Compound & Functional & Result \\
\hline
Pm-3n tungsten(100) with a P4/mmm iron platinum (100) overlayer & ML-r²SCAN+rVV10 & ΔΦ (FePt relative to W) -0.44 eV \\
Pm-3m TmTl(100) with an I4/mmm indium(101) overlayer & ML-r²SCAN+rVV10 & ΔΦ (In relative to TmTl) 0.49 eV \\
Fm-3m rhodium(111) with a Cmcm Y3Ge4(001) overlayer & ML-r²SCAN+rVV10 & ΔΦ (Y3Ge4 relative to Rh) -1.48 eV \\
Fd-3m ScNi2(100) with a Fm-3m silver(100) overlayer & ML-r²SCAN+rVV10 & ΔΦ (Ag relative to ScNi2) 0.09 eV \\
C2/c Cu6Sn5(100) with a P6222 niobium disilicide (10-11) overlayer & ML-r²SCAN+rVV10 & ΔΦ (NbSi2 relative to Cu6Sn5) 0.16 eV \\
Fd-3m LaRh2(110) on P63/mmc RhTe(10-10) & ML-r²SCAN+rVV10 & ΔΦ (LaRh2 relative to RhTe) -1.15 eV \\
P-3m1 Sb2Te(0001) on Im-3m Fe(110) & ML-r²SCAN+rVV10 & ΔΦ (Sb2Te relative to Fe) -0.64 eV \\
Cmcm YSi(010) on Pm-3m LaMg(100), fit 2 & ML-r²SCAN+rVV10 & ΔΦ (YSi relative to LaMg) -0.13 eV \\
P63/mmc vanadium aluminum carbide (0001) with a Pnma platinum monogermanide (011) overlayer, fit 2 & ML-r²SCAN+rVV10 & ΔΦ (PtGe relative to V2AlC) -0.05 eV \\
Im-3m Li(110) on C2/m Ni3Sn4(100) & ML-r²SCAN+rVV10 & ΔΦ (Li relative to Ni3Sn4) -1.08 eV \\
Pm-3m CuAu3(100) on R-3 Pd20Te7(11-20) & ML-r²SCAN+rVV10 & ΔΦ (CuAu3 relative to Pd20Te7) 0.16 eV \\
Fm-3m hafnium nitride (100) with a P63/mmc Pt2B(0001) overlayer & ML-r²SCAN+rVV10 & ΔΦ (Pt2B relative to HfN) 3.22 eV \\
Pm-3m LuMg(111) with a C2/m Sr2Ru3O10(100) overlayer & ML-r²SCAN+rVV10 & ΔΦ (Sr2Ru3O10 relative to LuMg) 1.14 eV \\
P-3m1 palladium ditelluride (0001) with an I4/mmm hafnium dihydride (101) overlayer & ML-r²SCAN+rVV10 & ΔΦ (HfH2 relative to PdTe2) -1.05 eV \\
P63/mcm Sc5Ge3(0001) with an Im-3m lithium(110) overlayer & ML-r²SCAN+rVV10 & ΔΦ (Li relative to Sc5Ge3) -0.13 eV \\
Pnma titanium monosilicide (001) with an I4/mmm titanium trialuminide (112) overlayer & ML-r²SCAN+rVV10 & ΔΦ (TiAl3 relative to TiSi) 0.25 eV \\
Fm-3m YSe(100) on Fm-3m ZrN(100) & ML-r²SCAN+rVV10 & ΔΦ (YSe relative to ZrN) 0.58 eV \\
Pnma Ru2Si(001) with a P4/mmm MnIr(110) overlayer, fit 2 & ML-r²SCAN+rVV10 & ΔΦ (MnIr relative to Ru2Si) 0.09 eV \\
Fm-3m Pt(111) on Pm-3m Ba3SnO(100), fit 4 & ML-r²SCAN+rVV10 & ΔΦ (Pt relative to Ba3SnO) 3.02 eV \\
Pm-3m FeCo(110) with a Fm-3m platinum(111) overlayer & ML-r²SCAN+rVV10 & ΔΦ (Pt relative to FeCo) 0.77 eV \\
Pm-3m LaZn(100) on Fm-3m Au(110) & ML-r²SCAN+rVV10 & ΔΦ (LaZn relative to Au) -1.53 eV \\
I4/mcm Ir3Si(001) on Fm-3m Ca(100) & ML-r²SCAN+rVV10 & ΔΦ (Ir3Si relative to Ca) 2.51 eV \\
Fd-3m YIr2(111) on P-6m2 TaN(10-11) & ML-r²SCAN+rVV10 & ΔΦ (YIr2 relative to TaN) -0.60 eV \\
P63/mmc copper(II) sulfide (0001) with a Pm-3m PrMg(111) overlayer & ML-r²SCAN+rVV10 & ΔΦ (PrMg relative to CuS) -1.62 eV \\
P21/m TaSe3(10-1) on P63/mmc Sr(10-11) & ML-r²SCAN+rVV10 & ΔΦ (TaSe3 relative to Sr) 2.56 eV \\
Im-3m tantalum(100) with a Fm-3m neodymium monoselenide (100) overlayer & ML-r²SCAN+rVV10 & ΔΦ (NdSe relative to Ta) -1.38 eV \\
P6/mmm tantalum diboride (0001) with a Fm-3m silver(111) overlayer, fit 3 & ML-r²SCAN+rVV10 & ΔΦ (Ag relative to TaB2) -0.39 eV \\
I4/mmm TiGa3(101) with a Pbcn dimolybdenum carbide (010) overlayer & ML-r²SCAN+rVV10 & ΔΦ (Mo2C relative to TiGa3) -0.03 eV \\
Cmcm zirconium disilicide (021) with a P42/mnm ruthenium dioxide (110) overlayer, fit 4 & ML-r²SCAN+rVV10 & ΔΦ (RuO2 relative to ZrSi2) 0.68 eV \\
Pm-3m NbRh3(100) with a Pnma ZrPtGe(100) overlayer & ML-r²SCAN+rVV10 & ΔΦ (ZrPtGe relative to NbRh3) -1.19 eV \\
Cmcm Zr3AlN(010) on Fm-3m Cu(100) & ML-r²SCAN+rVV10 & ΔΦ (Zr3AlN relative to Cu) -0.51 eV \\
Fm-3m zirconium carbide (100) with a Pnma ZrPtGe(001) overlayer & ML-r²SCAN+rVV10 & ΔΦ (ZrPtGe relative to ZrC) 0.51 eV \\